1. In0.4375Al0.5625As/Al0.125Ga0.875Sb on InAs(001): ML-HSE06 with spin–orbit coupling (remark: this method failed a lab check) E<sub>c</sub>(Al<sub>0.125</sub>Ga<sub>0.875</sub>Sb) - E<sub>c</sub>(In<sub>0.4375</sub>Al<sub>0.5625</sub>As) 0.4 eV
2. amorphous Zn52S33Te15 oxide: ML-DFT (r2SCAN) (remark: a learned potential made the glass) ε<sub>s</sub> 10
3. MgO<sub>6</sub>Si<sub>3</sub> (space group Cmmm, no. 65): ML-HSE06 with spin-orbit coupling predicted bandgap 4.6 eV
4. lithium carbonate (001) (space group C2/c, no. 15): ML-DFT (r2SCAN) ionization energy 6.2 eV
5. Ag<sub>3</sub>Ca<sub>4</sub>LaNi<sub>5</sub>Y<sub>6</sub> (space group P4/nmm, no. 129): ML-DFT (r2SCAN) predicted bandgap 0.0 eV
6. PtTe<sub>2</sub> on F-terminated diamond(001): ML-r2SCAN with HSE06 band edges (remark: this method failed a lab check) Φ<sub>Bn</sub> 1.4 eV
7. In<sub>8</sub>La<sub>2</sub>Ni (001) (space group P4/mmm, no. 123): ML-DFT (r2SCAN) E<sub>surf</sub> 0.8 J/m²
8. P-4m2 Ga2AsP(001) [zincblende (100)] on Pnma Sb2Se3(100): ML-r2SCAN+rVV10 (remark: this method failed a lab check) interface separation energy 0.4 J/m²
9. antifluorite lithium oxide, Zn incorporated on the Li sublattice (Zn<sub>Li</sub>): ML-DD-RSH-CAM (remark: further charges may be stable) acceptor ionization energy (0/−1) 8.2 eV
10. amorphous Si86Ta14 oxide: ML-DFT (r2SCAN) (remark: a learned potential made the glass) ε<sub>s</sub> 4.8
11. Ca<sub>2</sub>Nb<sub>6</sub>O<sub>18</sub>Sr (010) (space group P1, no. 1), from the bulk band edges: ML-hybrid DFT (HSE06) ionization energy 7.7 eV
12. CaIr<sub>2</sub>La<sub>2</sub> (space group P4/mbm, no. 127): ML-DFT (r2SCAN) formation energy -0.6 eV/atom
13. glassy silicon lanthanum oxynitride (Si<sub>0.91</sub>La<sub>0.09</sub>O<sub>1.623</sub>N<sub>0.221</sub>): ML-r2SCAN+rVV10 (remark: a learned potential made the glass) mass density ρ<sub>m</sub> 2.8 g cm⁻³
14. InO<sub>4</sub>ScSr (space group Pmc2<sub>1</sub>, no. 26), vanadium incorporated on the Sc sublattice: ML-r2SCAN with HSE06 band edges (remark: further charges may be stable) charge-state transition level (+1/0) referenced to the VBM 2.7 eV
15. OErFe2Ge4 (space group Pm): ML-DFT (r2SCAN) formation energy -0.6 eV/atom
16. GeMnNiO<sub>12</sub>P<sub>3</sub> (space group R3c, no. 161): ML-hybrid DFT (HSE06) predicted bandgap 2.1 eV
17. bilayer Pd2TlSe3: ML-r2SCAN+rVV10 (remark: this method failed a lab check) separation work 0.53 J/m²
18. AgNbO<sub>4</sub> (space group Immm, no. 71): ML-hybrid DFT (HSE06) high-frequency relative permittivity 7.1
19. In<sub>x</sub>Ga<sub>1−x</sub>As (x = 0.125)–In<sub>0.375</sub>Ga<sub>0.625</sub>As<sub>0.25</sub>P<sub>0.75</sub> heterointerface, pseudomorphic on GaAs(001): ML-HSE06 with spin–orbit coupling (remark: this method failed a lab check) E<sub>v</sub>(In<sub>0.125</sub>Ga<sub>0.875</sub>As) - E<sub>v</sub>(In<sub>0.375</sub>Ga<sub>0.625</sub>As<sub>0.25</sub>P<sub>0.75</sub>) 0.4 eV
20. As20AlB14 (space group Fm-3m), B and As on each other's sites, charge: 0: ML-DFT (r2SCAN) E<sub>f</sub> (close antisite pair) 2.3 eV
21. ScAg on GaN(000-1): ML-DFT (r2SCAN) energy per unit interface area -0.3 J/m²
22. FSb<sub>3</sub>Sr<sub>5</sub> (space group I4/mcm, no. 140), migration of the F vacancy, ion charge: -1, path: the easiest: ML-r2SCAN+rVV10 on a learned potential's paths diffusion barrier 2.2 eV
23. As<sub>3</sub>GeSi<sub>2</sub> (space group Cm, no. 8): ML-r2SCAN+rVV10 average linear thermal expansion coefficient at 300 K 7 ppm/K
24. CsAgSnBr6 (space group P312): ML-r2SCAN+rVV10 hole effective mass m<sub>h</sub>* 11 mₑ